# Predictions of a model fitted to DFT for materials that may not exist (not first-principles results)

crystal	space group	functional	estimated band gap [eV]
Ba$_{8}$Cd$_{8}$Si$_{7}$GeSe$_{32}$	No. 85	ML-hybrid DFT (HSE06)	2.35
SrAg$_{2}$Sb$_{2}$	No. 129	ML-hybrid DFT (HSE06)	0.00
Pu$_{2}$O$_{2}$W	No. 164	ML-hybrid DFT (HSE06)	0.00
RbPHS3	C2/m	ML-hybrid DFT (HSE06)	3.12
Sr$_{4}$CaHf$_{8}$Pb$_{3}$O$_{24}$	No. 109	ML-hybrid DFT (HSE06)	4.31
Ag$_{2}$CuFeO$_{4}$	No. 4	ML-hybrid DFT (HSE06)	1.32
cadmium telluromolybdate	No. 8	ML-hybrid DFT (HSE06)	4.13
LiTlRe$_{3}$Br$_{9}$	No. 33	ML-hybrid DFT (HSE06)	2.71
Ca$_{3}$SiH$_{2}$	No. 63	ML-hybrid DFT (HSE06)	0.74
LiSn$_{2}$Br$_{5}$	No. 140	ML-hybrid DFT (HSE06)	3.07
BeInPS	No. 160	ML-evGW0	2.39
Ca$_{2}$Y$_{2}$HfSi$_{3}$O$_{13}$	No. 11	ML-hybrid DFT (HSE06)	6.55
Ba2ZnSb2Pd2Au3	C2	ML-hybrid DFT (HSE06)	0.00
Fe$_{3}$H$_{12}$Os$_{10}$Ru$_{5}$	No. 164	ML-hybrid DFT (HSE06)	0.00
Ba$_{6}$CaSn$_{3}$N$_{2}$	No. 65	ML-hybrid DFT (HSE06)	0.00
W$_{2}$MoTe$_{6}$	No. 161	ML-G0W0 with spin-orbit coupling	1.15